Surrogate-model predictions

Q: What does ML-r2SCAN+rVV10 give for cubic Nb3Pt (110)/orthorhombic dicalcium germanide (011) (remark: this method failed a lab check: work of separation)?
A: The W_sep is 2.5 J m⁻².

Q: What does ML-r2SCAN+rVV10 give for cubic indium phosphide (110)/tetragonal Cu2CdSiTe4 (110)?
A: The W_sep is 0.8 J m⁻².

Task: estimate the ML-r2SCAN+rVV10 result for Pm-3m MgPd(110) on Fm-3m Rb2S(110) (remark: this method failed a lab check: work of separation).
Answer: W_sep 0.7 J m⁻²

Task: estimate the ML-r2SCAN+rVV10 result for orthorhombic As2SO6 (001)/trigonal barium zincate (10-10).
Answer: W_sep 0.5 J m⁻²

Task: estimate the ML-r2SCAN+rVV10 result for hexagonal tungsten diboride (0001)/tetragonal dihafnium silicide (101).
Answer: W_sep 4.6 J m⁻²

Task: estimate the ML-r2SCAN+rVV10 result for Pm-3m MgAu(110) on Cmcm InI(010) (remark: this method failed a lab check: work of separation).
Answer: W_sep 0.8 J m⁻²

Task: estimate the ML-r2SCAN+rVV10 result for fcc aluminum (110)/cubic Pd3Sn (110).
Answer: W_sep 4.5 J m⁻²

Task: estimate the ML-r2SCAN+rVV10 result for P21/c Sr2B2O5(100) on Pnnm OsAs2(010).
Answer: W_sep 0.4 J m⁻²